Surrogate-model predictions

At the estimated HSE level, a Cd substitutional on Hf paired with an In substitutional on Hf in monoclinic hafnium dioxide shows a pair binding energy for n-type limit, EF = Ec (isolated defects minus complex) of -0.32 eV.